Learned estimates of DFT results for known or invented materials (not simulated directly):

Formula & Space group & Functional & Density of states at the Fermi energy [per eV per atom] \\
\hline
CaSc6Zn2Sb3 & P1 & ML-r2SCAN & 0.530 \\
orthorhombic Hf$_{12}$Mg$_{3}$Al$_{2}$Ga$_{2}$Ni$_{4}$Ag & Cmcm, no. 63 & ML-r2SCAN & 0.599 \\
tetragonal Ta$_{3}$Mg$_{3}$N & I4$_{1}$md, no. 109 & ML-r2SCAN & 0.342 \\
rhombohedral Pd$_{3}$ZnBi$_{8}$ & R$\bar{3}$, no. 148 & ML-r2SCAN & 0.426 \\